- Cu6GaAl [P-6m2, hexagonal], (20-21) face: ML-r²SCAN O adsorption energy (r2SCAN) -0.29 eV
- amorphous N51B36Al13 oxynitride with 48% N: ML-r²SCAN+rVV10 (remark: a learned potential made the glass) energy of formation ΔEf -1.34 eV per atom
- BaCu2O2 [Pnma, orthorhombic], (210) face, from the bulk band edges: ML-r²SCAN+rVV10 valence band maximum below the vacuum level 3.75 eV
- olivine-structured BeAl2O4 (101)–TiN (001) interface: ML-r²SCAN+rVV10 (remark: this method failed a lab check) work of separation W_sep 1.32 J/m²
- KNaSnAs6Ir4Pd [Cmmm]: ML-r²SCAN bulk modulus B 68 GPa
- platinum(II) sulfide [P4_2/m, tetragonal], hydrogen at an interstitial site: ML-HSE (remark: further charges may be stable) trap level Et − Ev (+/0) 1.23 eV
- BaMgNi3O8 [R-3m]: ML-HSE optical dielectric constant 5.45
- AlGe [P6/mmm, hexagonal], (10-13) face: ML-r²SCAN E_surf 0.62 J/m²
- La2Ni3Rh [R-3m]: ML-r²SCAN plasma frequency 3.54 eV
- melt-quenched amorphous B12Co43Ga22P23: ML-r²SCAN (remark: a learned potential made the glass) density ρ 6.84 g cm⁻³
- K0.5Ag0.5TaO3/LaGa0.5Sc0.5O3 on Y0.5Bi0.5Sc0.75Lu0.25O3(001): an ML model of a dielectric-dependent hybrid + SOC (remark: this method failed a lab check) valence band discontinuity ΔEv (positive if higher in K0.5Ag0.5TaO3) 0.23 eV
- amorphous In44As14S24Te18: ML-r²SCAN (remark: a learned potential made the glass) static dielectric constant 21.9
- CrFeB8 [P2_1/c, monoclinic]: ML-r²SCAN estimated bandgap energy 0.00 eV
- CuMg2GaSe4 [I-42m], Al on Ga's site: ML-HSE (remark: further charges may be stable) trap level Et − Ev (0/-) 2.49 eV
- TiAl(101) on KTaO3(110) (cubic perovskite structure): ML-r²SCAN+rVV10 with HSE06 band edges Schottky barrier Φn -0.46 eV
- Hf2Ta2N5 [C2/m, monoclinic], (10-1) face: an ML model of the study of adsorption in HSE06 (starting from r²SCAN's structures) HSE06 adsorption energy of S -1.42 eV
- SrNdAlO4 [I4mm, tetragonal]: ML-r²SCAN (remark: without LO-TO splitting) highest optical phonon frequency at Γ 672 cm^-1
- Ti2AgN [Cmcm, orthorhombic]: ML-r²SCAN estimated bandgap energy 0.00 eV
- Li2AgBC4O8F4 [Cmcm, orthorhombic]: ML-r²SCAN ΔEf -1.79 eV per atom
- Zn0.375Cd0.625Se/GaSb heterojunction on InP(001): ML-HSE06 + SOC (remark: this method failed a lab check) conduction band discontinuity ΔEc (positive if higher in GaSb) 0.72 eV
- CsRb2CaBr5 [Immm, orthorhombic]: ML-r²SCAN+rVV10 bulk modulus B 16.6 GPa
- InBi on ZnO(10-10): ML-r²SCAN with HSE06 band edges (remark: this method failed a lab check) Schottky barrier Φn 0.02 eV
- AgHf–a-HfO2 interface, with 4.5 interfacial O atoms per nm²: ML-r²SCAN (remark: a learned potential made the glass; this method failed a lab check) gate electrode EWF 3.67 eV
- a-SiO2/(In,Cs)Ox/a-HfO2 (In:Cs = 50:50 in the interlayer): ML-r²SCAN (remark: a learned potential made the glass; this method failed a lab check; the HfO2 is largely crystalline) ΔVT -1.249 V